Q: What does ML-r2SCAN+U+rVV10 give for a (201) slab of RuTi2O5 (C2/c)?
A: The ionisation energy is 5.22 eV.

Task: estimate the ML-r2SCAN with HSE06's shift result for glassy hafnium strontium zirconium oxide (Sr/(Hf+Sr+Zr) = 0.16, Zr/(Hf+Sr+Zr) = 0.15) (remark: a learned potential made the glass; this method failed a lab check).
Answer: predicted E_Tauc 5.43 eV